Rough figures, taken from calculations and perturbed at random

Crystal, System, Method, +2/+1 charge-state transition energy above the VBM [eV]
monoclinic HfO2, C_O-Mg_Hf complex, approximate HSE06, 3.3